Estimates for ideal, clean interfaces

{"compound": "cubic LaSe (100) on a PbFCl-type NdSF (001) substrate", "method": "ML-predicted r²SCAN+rVV10", "remark": "this method failed a lab check: work of separation", "work of separation (WoS) [J m-2]": 1.11}
{"compound": "CsCl-type SmRh (100) on a cubic Sc2O3 (100) substrate", "method": "ML-predicted r²SCAN+rVV10", "remark": "this method failed a lab check: work of separation", "work of separation (WoS) [J m-2]": 2.13}
{"compound": "orthorhombic Cu3Sn (100) on a hexagonal Mg (0001) substrate", "method": "ML-predicted r²SCAN+rVV10", "work of separation (WoS) [J m-2]": 1.65}
{"compound": "I41md TaP(103) on Fm-3m LaSb(100)", "method": "ML-predicted r²SCAN+rVV10", "work of separation (WoS) [J m-2]": 1.24}